Machine-learning estimates for known or invented materials (not first-principles results):

ML-r²SCAN run on Ir5ON3 in R-3m, rhombohedral finished: calculated density = 16.4 g/cc
ML-r2SCAN + SOC run on ordered CaTe0.5S0.5 in P-6m2, hexagonal finished: spin-splitting energy ΔE (VB) = 0.02 meV
ML-r2SCAN+rVV10 run on Rb3ZrPdBr13 in P-1, triclinic finished: predicted Eg^dir = 1.02 eV
ML-r2SCAN+rVV10 with HSE06 band edges run on PaFeSb in F-43m, interstitial H, in the growth that favours it most (remark: further charges may be stable) finished: defect formation energy ΔHD,q (q = 0, EF = EV) = 1.30 eV
ML-r²SCAN run on Sc3Ta3Zn2Ru2C6 in Pm finished: transverse acoustic velocity = 3.53 km s⁻¹
ML-revTPSS run on Mg2Al7GaMo8Pt in Ima2, orthorhombic finished: calculated density = 7.13 g/cc
ML-r²SCAN run on PbLa2TeO8 in P-1 finished: conduction-band density-of-states effective mass = 0.64 m_e
ML-r²SCAN run on Sc3Pt4Sn4 in Immm finished: solar absorptance of an opaque sample = 47.6 %
ML-r2SCAN+U run on SrMn3(P2O7)2 in P21/c, monoclinic, at 300 K finished: CV per unit volume = 2.26 MJ/(m³ K)
ML-r2SCAN + SOC run on RbI7 in P-1, triclinic finished: spin-splitting parameter α of the valence band = 0.0000 eV Å
ML-r2SCAN+rVV10 run on ordered AlSb0.125As0.875 in F-43m, cubic finished: average phonon frequency = 235 cm-1
ML-HSE06 run on C16H19IO3S in P-1, triclinic, (-111) surface, from the bulk band edges finished: electron affinity (EA) = 1.75 eV
ML-r²SCAN run on LaNp4ScTa2Mn4 in F-43m, cubic finished: imaginary part of the interband dielectric function at 0.75 eV = 66
ML-r²SCAN run on Ga2Co6Si3Sn3 in R-3m, rhombohedral finished: maximum local magnetic moment = 0.56 μB
ML-r2SCAN+rVV10 run on Sr2Si5N8 in Pmn21 finished: density-of-states mass md* for holes = 3.60 m_e
ML-r²SCAN run on Na2RhMnP2 in Ibam, orthorhombic finished: maximum ρλ over the transport axes = 125 ×10⁻¹⁶ Ω m²
ML-r2SCAN+rVV10 run on Cs3TlI4 in Im-3m finished: vibrational Helmholtz energy A_vib at 298 K = -100 meV/atom
ML-r²SCAN run on Pd6Pt5Ge in Cmmm, orthorhombic finished: calculated density = 15.6 g/cc
ML-r2SCAN+rVV10 run on Y6SbS5 in C2/m, monoclinic finished: smallest principal value of unscreened ħω_p = 3.54 eV
ML-r²SCAN run on GdBiFe2O6 in Pmn21 finished: B/G = 2.19
ML-r2SCAN shifted to the HSE06 gap run on Li3Ca2Mg2Ta2N7 in Pnnm, orthorhombic finished: Abbe no. = 18.3
ML-r²SCAN run on Ni5Si3 in P63/mcm finished: incompressibility K = 206 GPa
ML-r²SCAN run on Cu2AuIn in P4/mmm finished: C12 = 120 GPa
ML-r²SCAN run on In8BiAs7 in F-43m, cubic finished: vibrational Helmholtz energy A_vib at 298 K = -45 meV/atom